Compound & Space group & Case & Theory & Ionization energy [eV] \\
\hline
Cu$_{2}$CdGeS$_{4}$ (copper cadmium germanium sulfide) & Pmn2$_{1}$ & (0 1 0)-oriented surface & ML-r2SCAN+rVV10 & 5.26 \\